## (2 1 0) AlFe$_6$Ge surface (P4/mmm)
ML-r²SCAN results
surface energy γ: 2.16 J m⁻²